ML-r²SCAN+rVV10 predicts that the BiCuP2Se6 homobilayer (remark: this method failed a lab check) has an energy per unit area required to separate the layers of 0.270 J/m².

ML-r²SCAN+rVV10 gives the Ta2S homobilayer (remark: this method failed a lab check) an energy per unit area required to separate the layers of 0.622 J/m².

ML-r²SCAN+rVV10 predicts that bilayer VOBr2 (remark: this method failed a lab check) has an energy per unit area required to separate the layers of 0.235 J/m².

ML-r²SCAN+rVV10 predicts that bilayer GeTaSe (remark: this method failed a lab check) has an energy per unit area required to separate the layers of 0.420 J/m².

ML-r²SCAN+rVV10 gives the MnSb2Se4 homobilayer (remark: this method failed a lab check) an energy per unit area required to separate the layers of 0.307 J/m².

ML-r²SCAN+rVV10 predicts that bilayer WCoTe2 (remark: this method failed a lab check) has an energy per unit area required to separate the layers of 0.365 J/m².

ML-r²SCAN+rVV10 gives bilayer Ti5P2Te4 (remark: this method failed a lab check) an energy per unit area required to separate the layers of 0.379 J/m².

ML-r²SCAN+rVV10 predicts that the KC2H3O3 homobilayer (remark: this method failed a lab check) has an energy per unit area required to separate the layers of 0.223 J/m².